Formula	Symmetry	Case	Functional	Remark	Result
CaGe2O5	Pnma	carriers: electrons	ML-HSE06 with spin-orbit coupling where it matters, over all directions	-	conduction-band effective mass 0.40 m₀
CdWMo2N6	R3m	temperature: 300	ML-r²SCAN	-	isotopically pure average lattice thermal conductivity at room temperature (r2SCAN, BTE) 38 W m⁻¹ K⁻¹
In2GeTe4(130)	Cmc2_1	from the bulk band edges	ML-r2SCAN+rVV10	-	VBM depth below vacuum 5.07 eV
Ca4CoNi3O12	Cc	-	ML-r2SCAN+U, with HSE06's ε∞	-	static dielectric constant κ 16.9
La7Ta7Ge7Os17	P-3	-	ML-r²SCAN	-	estimated bandgap 0.00 eV
SnPd3	Pm-3m	Pd diffusing interstitially, path: the easiest	ML-r2SCAN on a learned potential's paths	-	migration barrier 0.37 eV
delta-gallium oxide	-	neutral vacant Ga site, Ga-rich	ML-r²SCAN	-	defect formation energy 9.18 eV
a-SnO2–ZnO–SiO2 (84 mol% SnO2, 8 mol% ZnO, 8 mol% SiO2)	-	-	ML-r2SCAN with HSE06's shift	a learned potential made the glass; this method failed a lab check	estimated Tauc-plot optical bandgap 2.33 eV
BaTi4Sn6	I-42m	-	ML-r²SCAN	-	formation energy per atom -0.34 eV per atom
Cs2RbInF6	Pc	-	ML-r²SCAN	-	conduction-band effective mass 0.56 m₀
Sc4TlS2(201)	C222_1	-	ML-r²SCAN	-	specific surface energy 1.03 J/m2
SrCo2F6	P2/c	V on Co's site	ML-HSE	further charges may be stable	charge-state transition level (+/0) referenced to the VBM 3.15 eV
SrAuSn3	I4mm	-	ML-PBEsol + spin-orbit coupling	-	intrinsic resistivity at 300 K 24.2 μΩ·cm
molybdenum disilicide	P6_222	substitutional Pd on the Si site	ML-HSE	further charges may be stable	charge-state transition level (0/-) referenced to the VBM 0.09 eV
KTl2Zn2F7	I4/mmm	-	ML-r²SCAN	-	formation energy per atom -2.48 eV per atom
Ta2PtCl6	C2/m	-	ML-G0W0 with spin-orbit coupling	-	estimated bandgap 1.68 eV
amorphous Al81C10Si9 oxynitride with 50% N	-	-	ML-r2SCAN+rVV10	a learned potential made the glass	mass per unit volume 3.14 g/cc
SrSn3Bi6Sb6Pt21Au5	I-4m2	-	ML-r²SCAN	-	estimated bandgap 0.00 eV
Ba2GaSi10P13	Cmme	-	ML-r²SCAN	-	isotopically pure average lattice thermal conductivity at room temperature (r2SCAN, BTE) 4.6 W m⁻¹ K⁻¹
CrAg5PdRu5	R3m	-	ML-r²SCAN	-	bulk modulus 157 GPa
AlGa	Pnma	Al and Ga on each other's sites, charge: 0	ML-r²SCAN	-	E_f (close antisite pair) 0.23 eV
Y2MgHf6O16	R-3	-	ML-r²SCAN	-	bulk modulus 195 GPa
gallium tantalate	Cmmm	-	ML-r²SCAN	-	r2SCAN-calculated ε_inf 4.74
HoRhSn	Pnma	(101) surface	ML-RPBE	-	Ead of H using RPBE -0.56 eV